Output of a DFT surrogate for known or invented materials (not calculations):

crystal & space group & theory & widest phonon gap [cm-1] \\
\hline
Ba$_{2}$YFeN$_{6}$ & Fm$\bar{3}$m, no. 225 & ML-r2SCAN+U & 508 \\